Compound & Symmetry & Theory & Absorption cross section per particle volume (C$_{abs}$/V) for a small sphere immersed in water, 700 to 1350 nm [μm²/μm³] \\
\hline
BaCaRh2S4 & Amm2 & ML-r2SCAN & 7.18 \\
Ca$_{2}$RhAl$_{7}$ & P$\bar{4}$m2 & ML-r2SCAN & 5.34 \\